Properties predicted by machine learning

Cu2HgSiTe4(001) (I-42m) grown on FeSi(100) (P2_13) by ML-r²SCAN+rVV10 with HSE06 band edges => VBO (Cu2HgSiTe4 − FeSi) 0.3 eV